Surrogate-model predictions

Nitrogen incorporated on the oxygen sublattice complexed with silicon incorporated on the oxygen sublattice in hafnium oxide (HfO$_2$) (Pca2$_1$, no. 29) was studied in surrogate HSE (remark: shallow levels aren't counted), where its E(3+/+) - E$_{VBM}$ equals 3.03 eV.